Within ML-DFT (r2SCAN), AgGaHfS₄ [Imma] is found to have a C11 of 125 GPa.

Within ML-DFT (r2SCAN), Ge₂O₇Sr₂Zn melilite is found to have a C11 of 141 GPa.

Within ML-DFT (r2SCAN), BiCaO [P4/nmm] is found to have a C11 of 129 GPa.

Mg2Pd3Bi [P-3m1] was studied in ML-DFT (r2SCAN), where its C11 equals 164 GPa.

Within ML-r2SCAN+rVV10, Cd₂Cl₅In [I4/mcm] is found to have a C11 of 42 GPa.

Within ML-DFT (r2SCAN), Sr3LuAl4 [P4/mmm] is found to have a C11 of 56 GPa.

Ge₂Ir₂PSr₂ [C2/m] was studied in ML-DFT (r2SCAN), where its C11 equals 145 GPa.

CaNiTe [P6₃mc] was studied in ML-DFT (r2SCAN), where its C11 equals 128 GPa.

Mg₂SbSc₃ [P3̄m1] was studied in ML-DFT (r2SCAN), where its C11 equals 119 GPa.

Within ML-r2SCAN+U, Al₂Mn₂O₇Sr [I4/mmm] is found to have a C11 of 326 GPa.

Ir₂Sc₃Sn [P4/mmm] was studied in ML-DFT (r2SCAN), where its C11 equals 218 GPa.

Within ML-DFT (r2SCAN), Mg₆MnPd₅Pt₄ [I4̄] is found to have a C11 of 188 GPa.

AlAu₄Ga₂Mg [R3̄m] was studied in ML-DFT (r2SCAN), where its C11 equals 146 GPa.

C₁₁Co₃Ga₃Mg₃V₁₀ [P3̄m1] was studied in ML-DFT (r2SCAN), where its C11 equals 375 GPa.

Within ML-DFT (r2SCAN), Bi₃In₃W₁₀ [P6̄2m] is found to have a C11 of 222 GPa.

La₅Se₂Sn₂ [Cmce] was studied in ML-r2SCAN+rVV10, where its C11 equals 99 GPa.

Within ML-DFT (r2SCAN), Hf₂Mg₃O₉Ti [P3̄m1] is found to have a C11 of 327 GPa.

Within ML-DFT (r2SCAN), Fe₂InZn [P4/mmm] is found to have a C11 of 146 GPa.

Within ML-DFT (r2SCAN), Ag₂DyMg₈ [Imma] is found to have a C11 of 85 GPa.

Within ML-DFT (r2SCAN), O₅Sm₂Zr [Pnma] is found to have a C11 of 254 GPa.

nickel perchlorate [R3̄] was studied in ML-r2SCAN+rVV10, where its C11 equals 62 GPa.

Within ML-DFT (r2SCAN), SbSi₇ [C2/m] is found to have a C11 of 144 GPa.

Fe₁₃La₆Zn [I4/mcm] was studied in ML-DFT (r2SCAN), where its C11 equals 95 GPa.

Within ML-DFT (r2SCAN), Ir₃NZr [Pm3̄m] is found to have a C11 of 501 GPa.